{"formula": "radium iron holmium oxide (Ra3Fe2HoO9)", "sg": "P-3m1, #164", "xc": "ML-r2SCAN+U", "unscreened Drude ħω_p [eV]": 1.78}
{"formula": "yttrium platinum oxide (Y2PtO4)", "sg": "I4/mmm, #139", "xc": "ML-r²SCAN", "unscreened Drude ħω_p [eV]": 3.04}
{"formula": "Cu-Pt-Ag compound Cu6PtAg", "sg": "Fm-3m, #225", "xc": "ML-r²SCAN", "unscreened Drude ħω_p [eV]": 6.55}
{"formula": "Ta-Mo-Cr compound TaMo2Cr", "sg": "F-43m, #216", "xc": "ML-r²SCAN", "unscreened Drude ħω_p [eV]": 6.22}
{"formula": "V4C5Cu", "sg": "P4/mmm, #123", "xc": "ML-r²SCAN", "unscreened Drude ħω_p [eV]": 3.70}
{"formula": "Sc5SiTe5", "sg": "C2/m, #12", "xc": "ML-r2SCAN+rVV10", "unscreened Drude ħω_p [eV]": 2.60}
{"formula": "Hf4UPt3C8", "sg": "Imm2", "xc": "ML-r²SCAN", "unscreened Drude ħω_p [eV]": 2.01}
{"formula": "scandium gallium tin nitride (Sc4GaSnN2)", "sg": "P-6m2, #187", "xc": "ML-r²SCAN", "unscreened Drude ħω_p [eV]": 4.02}
{"formula": "Sr-Au-Zn compound Sr2AuZn", "sg": "P21/m, #11", "xc": "ML-r²SCAN", "unscreened Drude ħω_p [eV]": 3.90}
{"formula": "Rh-Pt-In compound RhPtIn4", "sg": "P4/mmm, #123", "xc": "ML-r²SCAN", "unscreened Drude ħω_p [eV]": 7.18}
{"formula": "Mn2AlGe", "sg": "Pmmm", "xc": "ML-r²SCAN", "unscreened Drude ħω_p [eV]": 3.68}
{"formula": "Sc-Zn-Pt compound ScZn3Pt3", "sg": "R3m, #160", "xc": "ML-r²SCAN", "unscreened Drude ħω_p [eV]": 4.82}
{"formula": "zirconium yttrium nickel germanide (ZrYNi2Ge2)", "sg": "P-3m1, #164", "xc": "ML-r²SCAN", "unscreened Drude ħω_p [eV]": 3.76}
{"formula": "SrLaIn3GePt4", "sg": "Pmmn", "xc": "ML-r²SCAN", "unscreened Drude ħω_p [eV]": 4.10}
{"formula": "Mg-Ir-La compound Mg4IrLa2", "sg": "R-3m, #166", "xc": "ML-r²SCAN", "unscreened Drude ħω_p [eV]": 3.06}
{"formula": "K3Ag3PtAu2", "sg": "R3", "xc": "ML-r²SCAN", "unscreened Drude ħω_p [eV]": 2.98}